According to ML-DFT (r2SCAN), the interchange of one Hf atom and one Ti atom in Hf$_4$TiN$_6$ (Cmcm) (charge: 0) has an energy cost of swapping two nearby atoms of -0.05 eV.
At the ML-DFT (r2SCAN) level, the interchange of one Y atom and one Sb atom in Y$_2$Sb$_2$AsP$_7$O$_{28}$ (P-1) (charge: 0) shows an energy cost of swapping two nearby atoms of 1.50 eV.